Every entry in this file is a machine-learned estimate of what the listed functional would return, not a calculated or measured result. Some random noise has been added.

When one Pd atom in an interstitial position in the interfacial region of MoN/Si(001) (remark: an idealized interface) is treated with surrogate r2SCAN, the segregation energy is about -1.5 eV.
The surrogate r2SCAN+rVV10 data give the relaxed work of separation (impurity left on the energetically preferred surface) for an interface holding a sheet density of 6.6e14 B atoms per cm² between Rh(001) and LaScO3(100) (orthorhombic perovskite structure) (remark: this method failed a lab check: a work of adhesion's change between two substrates) as 1.57 J/m².
Surrogate HSE06 puts the pairing energy (isolated neutral defects minus neutral pair, positive if bound) for an added Li atom on top of the layer with a vacancy left by a missing S atom as its nearest neighbour in monolayer MoS2 at 2.0 eV.
According to surrogate r2SCAN, the work of separation after relaxation for a layer of TiN(001) on a substrate of sinoite-type Si2N2O(110) with a sheet density of 2.4e14 B atoms per cm² sandwiched between them (remark: not checked against measurements) equals 1.62 J/m2.
